NaCuPaSe<sub>3</sub> (Cmcm), (010)-oriented surface, from the bulk band edges by ML-r2SCAN+rVV10 → E<sub>vac</sub> − E<sub>VBM</sub> 3.17 eV
VP/diamond(111) by ML-r2SCAN with HSE06 band edges (remark: this method failed a lab check) → Φ<sub>Bn</sub> 4.16 eV